Machine-learning estimates

ML-HSE06 run on Ac3Tl2Bi3SeO (R-3m) finished: estimated band gap = 0.13 eV